# Output of a DFT surrogate

According to ML-DFT (r2SCAN), AlLiO2 in P63/mmc, #194 has a Young's modulus of elasticity of 280 GPa.
According to ML-r2SCAN+rVV10, TaFrBr6 in F-43m, #216 has an estimated smallest same-k valence-to-conduction gap with SOC of 2.09 eV.